Values estimated by a neural network for materials that may not exist (not calculations).

Ca2ThN2 in R-3m / ML-DFT (r2SCAN) / visible light transmission (VLT) through a 10 nm film: 70 %